These calculated values have been blurred a little, so none is exact

compound  case  functional  (0/−) thermodynamic transition level above the valence band edge [eV]
m-hafnium(IV) oxide  Zr_Hf-V_O pair  approximate HSE06 hybrid DFT  4.71